* La2AlSbO7 (Imma): ML-DFT-r2SCAN static εr 19.7
* orthorhombic BiAlSb₂ (Pna2₁, orthorhombic): ML-r2SCAN+rVV10 static εr 18.5
* RbLiCl2 (Cmcm): ML-r2SCAN and r2SCAN+rVV10 static εr 5.82
* monoclinic CoIn₂Te₄ (Cm, monoclinic): ML-r2SCAN and r2SCAN+rVV10 static εr 14.5